## YNi on Si(001), with segregated Cl
ML-r²SCAN with HSE06 band edges results
remark: this method failed a lab check
Schottky barrier height for electrons: 0.32 eV

## Ni$_4$B$_3$ contact on zinc selenide (001)
ML-r²SCAN with HSE06 band edges results
remark: this method failed a lab check
Schottky barrier height for electrons: 1.08 eV

## Pt$_3$Sn contact on silicon (110), with segregated Bi
ML-r²SCAN with HSE06 band edges results
remark: this method failed a lab check
Schottky barrier height for electrons: 0.55 eV

## RhGa contact on O-terminated diamond (111)
ML-r²SCAN with HSE06 band edges results
remark: this method failed a lab check
Schottky barrier height for electrons: 4.14 eV